Predictions of a model fitted to DFT for real and hypothetical materials (not calculations)

According to ML-r²SCAN+D4, the (102) surface of monoclinic K2TlGdI6 (P2_1/c) has an ionisation energy of 6.03 eV.
At the ML-r²SCAN+rVV10 level, the (010) surface of MgSiAg2Se3S (Pc) shows an ionisation energy of 5.85 eV.
At the ML-r²SCAN+rVV10 level, the (010) surface of orthorhombic CuIrSiS4 (Imma) shows an ionisation energy of 5.47 eV.
At the ML-r2SCAN level, the (301) surface of orthorhombic La12Y8Ga10O45 (C222_1) shows an ionisation energy of 5.72 eV.